Surrogate-model predictions

Pd2Ge(10-10)/TiSi2(111) (Fddd) interface by estimated r2SCAN+rVV10 -> work of interfacial separation 2.72 J m-2
P-62m TaN(11-20) on I4/mmm KAgO(101) by estimated r2SCAN+rVV10 (remark: this method failed a lab check: work of separation) -> work of interfacial separation 0.48 J m-2